ML-r²SCAN predicts that the (100) facet of B2BaC4 (Cmcm, No. 63) has a WF of 2.08 eV.

ML-HSE06 gives ClSiTh (C2/m, No. 12) an estimated energy band gap of 0.00 eV.

ML-HSE06 + spin-orbit coupling predicts that In0.625Al0.25Ga0.125As/Zn0.375Mg0.625Se on ZnTe(001) (remark: this method failed a lab check) has an Ec(second layer) - Ec(first layer) of 0.74 eV.

ML-r²SCAN+rVV10 gives trigonal Ta2N(0001) on a cubic BeTe(100) substrate (remark: this method failed a lab check) a work of interfacial separation of 2.51 J/m2.